Machine-learning estimates, not calculations

2H-WSe2, Fe-Mo pair (Fe_i–Mo_W); ML-estimated HSE06 hybrid DFT (remark: shallow levels aren't counted); ε(2+/+) − Ev 0.47 eV